Estimates for ideal, clean interfaces

* orthorhombic SrCaSi (001) covered by monoclinic Ta2O5 (100): ML-r²SCAN+rVV10 interface separation energy 1.15 J/m²
* Pd (001)/GaPO4 (01−12) interface: ML-r²SCAN+rVV10 (remark: this method failed a lab check: a work of adhesion's change between two substrates) work of interfacial separation per unit area 0.98 J/m²